Q: What does ML-r2SCAN+U give for Cr2TiO4 (C2/m)?
A: The highest phonon frequency is 717 cm-1.

Task: estimate the ML-r2SCAN result for CaGaH$_{10}$InSr (Pnma, no. 62).
Answer: highest phonon frequency 1842 cm-1

Task: estimate the ML-r2SCAN result for Cu$_{2}$HfSn$_{2}$ (I4/mmm, no. 139).
Answer: highest phonon frequency 231 cm-1

Task: estimate the ML-r2SCAN+U result for GaH$_{6}$Mg (R$\bar{3}$, no. 148).
Answer: highest phonon frequency 2241 cm-1

Q: What does ML-r2SCAN give for TaF2 (Fm-3m)?
A: The highest phonon frequency is 504 cm-1.

Q: What does ML-r2SCAN give for As$_{2}$CuNiO$_{8}$Pb$_{2}$ (P$\bar{1}$, no. 2)?
A: The highest phonon frequency is 864 cm-1.

Q: What does ML-r2SCAN+U give for AlMnO$_{12}$P$_{3}$Ti (R3c, no. 161)?
A: The highest phonon frequency is 1267 cm-1.

Task: estimate the ML-r2SCAN result for Co$_{6}$V$_{7}$ (R$\bar{3}$m, no. 166).
Answer: highest phonon frequency 368 cm-1